Estimated by a model fitted to DFT

Compound & Case & Functional & Complex binding energy with E_F at the valence band's top [eV] \\
\hline
wurtzite ZnO & complex of Nb substituting for Zn and interstitial Co & ML-HSE06 & -2.46 \\